Machine-learning estimates, not calculations

P63mc ZnS(0001)B on R-3m TlSbTe2(0001) by ML-estimated r2SCAN+rVV10 -> work of separation per unit area 0.26 J/m^2
P63/mmc V2AlC (0001)/I4/mcm CuAl2 (110) by ML-estimated r2SCAN+rVV10 -> work of separation per unit area 4.67 J/m^2
P213 RhSi (110)/P63/m Nb3S4 (10-10) by ML-estimated r2SCAN+rVV10 -> work of separation per unit area 1.77 J/m^2
P2/c ScNbO4 (110)/I4/mcm Ba3SiO5 (112) by ML-estimated r2SCAN+rVV10 -> work of separation per unit area 1.18 J/m^2
P-3m1 BaMg2Sb2 (0001)/P63/mmc SrIn2P2 (0001) by ML-estimated r2SCAN+rVV10 -> work of separation per unit area 1.04 J/m^2
I4/mmm MoSi2 (001)/C2/c MgGeO3 (110) by ML-estimated r2SCAN+rVV10 (remark: this method failed a lab check: work of separation) -> work of separation per unit area 1.16 J/m^2
Fm-3m Au(100) on Pm-3m TbMg(100) by ML-estimated r2SCAN+rVV10 -> work of separation per unit area 3.38 J/m^2
Fm-3m LaMg3 (111)/Im-3m Na (111) by ML-estimated r2SCAN+rVV10 -> work of separation per unit area 0.82 J/m^2